Estimated by a model fitted to DFT

{"compound": "monoclinic HfO2", "system": "O_i defect and the Cd-on-Hf substitution side by side", "method": "ML-HSE06", "binding energy associated with Cd_Hf(0) + O_i(+1) → Cd_Hf–O_i(+1) [eV]": 1.17}
{"compound": "3C-SiC", "system": "Sc_C–V_C complex in the +1 charge state", "method": "ML-predicted r2SCAN", "migration barrier [eV]": 5.5}